Surrogate-model predictions

When a Cl interstitial defect adjacent to a Cd-on-Ga substitution in wurtzite gallium mononitride is calculated with surrogate HSE06 (remark: shallow levels aren't counted), the transition level ε(2-/-) measured from the VBM is 3.01 eV. We ran ML-predicted HSE06 on Te on O's site next to Y on Hf's site in HfO2 (Pca21) (remark: shallow levels aren't counted) and found that its transition level ε(3-/-) measured from the VBM is 5.71 eV. When an O self-interstitial adjacent to a F interstitial defect in α-quartz silicon(IV) oxide (P3221, no. 154) is calculated with ML-predicted HSE06 (remark: shallow levels aren't counted), the transition level ε(-/0) measured from the VBM is 3.04 eV. We ran ML-predicted HSE06 on a Zn-on-Si substitution adjacent to a Cd-on-Si substitution in Si2N2O (disilicon dinitride oxide) (Cmc21, no. 36) (remark: shallow levels aren't counted) and found that its transition level ε(2-/-) measured from the VBM is 1.94 eV. When Ag on Si's site next to N on Si's site in 3C-SiC (F-43m) is calculated with surrogate HSE06 (remark: shallow levels aren't counted), the transition level ε(-/0) measured from the VBM is 1.13 eV. We ran estimated HSE06 on a W-on-In substitution adjacent to a Na-on-Zn substitution in InGaZnO4 (indium gallium zinc oxide) (P2/m, no. 10) (atomically ordered alloy) (remark: shallow levels aren't counted) and found that its transition level ε(0/+) measured from the VBM is 2.94 eV. We ran estimated HSE06 on a Mg-on-Hf substitution adjacent to a Ba-on-Zr substitution in HfZrO4 (hafnium zirconate) (Pc, no. 7) (atomically ordered alloy) (remark: shallow levels aren't counted) and found that its transition level ε(2-/0) measured from the VBM is 1.4 eV. We ran ML-estimated HSE06 on a Cl interstitial defect adjacent to an In-on-Al substitution in w-aluminium nitride (remark: shallow levels aren't counted) and found that its transition level ε(0/+) measured from the VBM is 3.08 eV. When Si on O's site next to interstitial Mn in β-Ga2O3 (C2/m) is calculated with surrogate HSE06 (remark: shallow levels aren't counted), the transition level ε(0/+) measured from the VBM is 3.07 eV. When a Sr-on-Hf substitution adjacent to a F-on-O substitution in HfSiO4 (hafnium(IV) silicate) (I41/amd, no. 141) is calculated with estimated HSE06 (remark: shallow levels aren't counted), the transition level ε(0/+) measured from the VBM is 0.79 eV. When a Na interstitial defect adjacent to an Y-on-Zr substitution in monoclinic zirconium(IV) oxide is calculated with ML-predicted HSE06 (remark: shallow levels aren't counted), the transition level ε(0/+) measured from the VBM is 0.36 eV. When Ba on Ga's site next to Fe on Ga's site in zinc-blende GaAs (F-43m) is calculated with ML-estimated HSE06 (remark: shallow levels aren't counted), the transition level ε(2-/-) measured from the VBM is 0.83 eV. When a Mo vacancy adjacent to a Sc-on-Mo substitution in molybdenite (moly disulfide) (P63/mmc, no. 194) is calculated with ML-predicted HSE06 (remark: shallow levels aren't counted), the transition level ε(3-/2-) measured from the VBM is 0.95 eV. When a Mn interstitial defect adjacent to substitutional Pt in c-elemental silicon is calculated with surrogate HSE06 (remark: shallow levels aren't counted), the transition level ε(0/+) measured from the VBM is 0.67 eV. When Ga on O's site next to interstitial K in MgO (Fm-3m) is calculated with estimated HSE06 (remark: shallow levels aren't counted), the transition level ε(4+/6+) measured from the VBM is 1.02 eV. We ran ML-predicted HSE06 on a Ni interstitial defect adjacent to a W-on-Al substitution in alpha-aluminum(III) oxide (remark: shallow levels aren't counted) and found that its transition level ε(0/+) measured from the VBM is 5.13 eV. When a Be interstitial defect adjacent to a Mn-on-Zn substitution in wurtzite zinc monoxide (P63mc, no. 186) is calculated with ML-predicted HSE06 (remark: shallow levels aren't counted), the transition level ε(+/2+) measured from the VBM is 2.35 eV. When substitutional Ca adjacent to substitutional As in cubic diamond (carbon) is calculated with surrogate HSE06 (remark: shallow levels aren't counted), the transition level ε(0/+) measured from the VBM is 2.34 eV. When a Zn-on-Y substitution adjacent to a Mg-on-Y substitution in cubic yttrium sesquioxide is calculated with estimated HSE06 (remark: shallow levels aren't counted), the transition level ε(2-/-) measured from the VBM is 1.51 eV. We ran estimated HSE06 on a Ni-on-In substitution adjacent to an As-on-O substitution in cubic diindium trioxide (remark: shallow levels aren't counted) and found that its transition level ε(4+/5+) measured from the VBM is 0.18 eV.